gallium nitride (10-10) covered by Er2Pt / ML-r²SCAN with HSE06 band edges (remark: this method failed a lab check; 4f levels left out) / electron barrier: 0.9 eV
TcPt8(301) surface in I4/mmm / ML-DFT-r2SCAN / work function: 5.5 eV
Cm AlGa3N4(010) [wurtzite (11-20)] covered by P31c silicon nitride (10-10) / ML-r²SCAN+rVV10 with HSE06 band edges / valence offset (film less substrate): 0.3 eV
P6_3mc cadmium sulfide (11-20)/P6_3/mmc ZrNi3(10-10) / ML-r²SCAN+rVV10 (remark: this method failed a lab check) / work of separation: 2.3 J/m²
K3YSi2O7 in P6_3/mmc / ML-DFT-r2SCAN / hole mass: 2.2 m_e
amorphous Si60Y27Mg13 oxide / ML-DFT-r2SCAN (remark: a learned potential made the glass) / predicted gap with tail states: 4.6 eV
a-SiO1.22P0.52 deposited on InAlAs2 / ML-r²SCAN with hybrid band edges (remark: a learned potential made the glass; this method failed a lab check) / electron barrier: 2.8 eV
Cu2WO4 in P-1, F_O / ML-DFT-HSE06 (remark: further charges may be stable) / transition level above valence band (+1/0): 1.2 eV